Calculated results with some random noise added

Compound  Symmetry  System  Method  Remark  Result
corundum (Al2O3)  -  nearest-neighbor pair of lanthanum on the aluminum site and carbon at an aluminum site  approximate HSE06  -  ε(-1/-2) above the valence band maximum 5.75 eV
wurtzite GaN  -  Al_Ga-Cd_Ga complex  approximate HSE06  -  distance of the 0/-1 level below the conduction band 2.23 eV
wurtzite AlN  P63mc  one Zn atom in place of a host Al atom paired with Ge substituting for Al at nearest-neighbour distance  approximate HSE06  -  binding energy for Ge_Al(-1) + Zn_Al(-1) → Ge_Al–Zn_Al(-2) -0.59 eV
ZB GaAs  -  single Zn atom replacing Ga and H at an interstitial site side by side  approximate HSE06  -  binding energy (positive if they attract) (Fermi level at the conduction band's bottom) -0.04 eV
rhombohedral LaAlO3  -  interstitial H atom as a nearest neighbour of the Al monovacancy  approximate HSE06  -  binding energy of the pair in charge state -2 1.7 eV
α-quartz SiO2  -  boron at a silicon site next to carbon substituting for oxygen  approximate HSE06  -  transition level above valence band (0/-1) 5.68 eV
C  Fd-3m  Al on C's site next to S on C's site  approximate HSE06  -  energy released by the reaction Al_C(-1) + S_C(+2) → Al_C–S_C(+1) 2.7 eV
diamond cubic Si  -  B on Si's site next to S on Si's site  approximate HSE06  -  binding energy with pair and constituents neutral 1.4 eV
InGaAs2  P-4m2  interstitial Pt diffusion, ordered zinc-blende, charge +1, unpaired electrons: 1  approximate HSE06  The search reached its limit of time before it had tried every likely hop, so a lower path is likelier than usual  activation energy for migration (at least along [1 -1 0]) 0.65 eV
bixbyite In2O3  Ia-3  Si on In's site next to interstitial O  approximate HSE06  -  binding energy (positive if they attract) (between neutral defects) 1.23 eV
2H-MoS2  P63/mmc  vacant Mo site beside Re in place of one Mo atom  approximate HSE06  the donor level of Re_Mo is probably too deep  complex binding energy for total charge -2 0.96 eV
monoclinic HfO2  P21/c  C_O-Si_Hf complex  approximate HSE06  -  transition level above valence band (+2/-2) 3.11 eV
zircon-type HfSiO4  -  F in place of one O atom  approximate HSE06  the host may rearrange around F_O(-1)  +1/-1 charge-state transition energy above the VBM 5.73 eV
4H-SiC  P63mc  Sc_Si-Si_C complex  approximate HSE06  -  thermodynamic charge transition level (+3/+1) from the valence band 1.04 eV
2H-WSe2  P63/mmc  Cl substituting for Se next to an extra H atom between lattice sites  approximate HSE06  -  binding energy of the complex formed via Cl_Se(0) + H_i(0) → Cl_Se–H_i(0) 0.62 eV
MgO  Fm-3m  Li on Mg's site next to Sc on Mg's site  approximate HSE06  -  pair binding energy at total charge 0 0.37 eV
zinc-blende SiGe  -  nearest-neighbor pair of a Ga_Si substitution and substitutional Ga on the Si sublattice, an ordered alloy  approximate HSE06  -  binding energy (attraction positive) for Ga_Si(-1) + Ga_Si(-1) + 2 h⁺ → Ga_Si–Ga_Si(0) 0.05 eV
La2O3  -  N on interstitial sites [-3], hexagonal  approximate r2SCAN  -  diffusion barrier (within the (0 0 1) plane) 1.45 eV
orthorhombic Si2N2O  -  substitutional B on the Si site as a nearest neighbour of the O monovacancy  approximate HSE06  -  binding energy (positive if they attract) (B_Si(-1) + v_O(0) → B_Si–v_O(-1)) 0.14 eV
TaC  Fm-3m  W migration by the vacancy mechanism, rock-salt, on Ta's site, paired with a vacancy of Ta  approximate r2SCAN  -  migration enthalpy (in all three dimensions) 5.21 eV
Hf0.5Zr0.5O2 in hafnia's polar orthorhombic form, with Hf and Zr in alternate (001) planes  -  nearest-neighbor pair of the O vacancy and a Ga atom occupying a Hf site  approximate HSE06  -  binding energy for E_F pinned at mid-gap 1.15 eV
zinc-blende AlAs  -  H atom at an interstitial site  approximate HSE06  -  E(+1/-1) − E_VBM 0.79 eV
wurtzite BeO  -  Ca interstitial, q = +2  approximate r2SCAN  r2SCAN's barrier changed by +0.30 eV from the smaller supercell to the larger, so it may not be converged in the cell's size  hopping barrier for long-range diffusion (within the (0 0 1) plane) 1.83 eV
Si3N4  P63/m  interstitially diffusing Br in the -1 charge state, β-phase  approximate r2SCAN  -  diffusion barrier (along [0 0 1]) 0.41 eV
zinc-blende CdTe  -  H at an interstitial site directly beside Ag on the Cd sublattice  approximate HSE06  -  binding energy (positive if they attract) (Ag_Cd(-1) + H_i(+1) → Ag_Cd–H_i(0)) 0.38 eV
diamond-cubic Ge  Fd-3m  single As atom replacing Ge and substitutional C on the Ge site on neighbouring sites  approximate HSE06  -  defect-pair binding energy for As_Ge(+1) + C_Ge(0) + 2 e⁻ → As_Ge–C_Ge(-1) 0.21 eV
Ta  Im-3m  diffusing O interstitials, bcc  approximate r2SCAN  -  hopping barrier for long-range diffusion (in all three dimensions) 1.17 eV
crystalline InGaZnO4, with Ga and Zn ordered in rows  -  Zn on Ga's site next to a vacancy of Ga  approximate HSE06  the host may rearrange around Zn_Ga–v_Ga(-1); the host may rearrange around v_Ga(0); v_Ga can rearrange into a lower defect  binding energy of the -1 complex 0.32 eV
orthorhombic YF3  -  Fe_int(0), unpaired electrons: 2  approximate r2SCAN  The lowest form's or the saddle's largest moves, in the smaller cell and then in HSE06, add up to over 0.8 Å, so HSE06's value is less sure  migration barrier (along [0 1 0]) 0.09 eV
rutile GeO2  P42/mnm  nearest-neighbor pair of an extra, interstitial H atom and Ga at a Ge site  approximate HSE06  -  Fermi-level-dependent binding energy at the conduction band's bottom 0.8 eV
cubic Y2O3  -  Ca_Y-F_O pair  approximate HSE06  a level of Ca_Y–F_O(-1) may be missing  ε(-1/-2) above the valence band maximum 5.83 eV
anatase TiO2  I41/amd  N_O-V_O complex  approximate HSE06  N_O–v_O(+7) may not be converged; a level of N_O–v_O may be missing  binding energy of the complex formed via N_O(+5) + v_O(+2) → N_O–v_O(+7) -0.24 eV